Surrogate-model predictions

Cu3Ge(100)/Pt2B(0001) interface; ML-estimated r2SCAN+rVV10; work of interfacial separation: 3.3 J m-2
F-43m ZnTe(110) on P2/c InNbO4(110); ML-estimated r2SCAN+rVV10; work of interfacial separation: 0.5 J m-2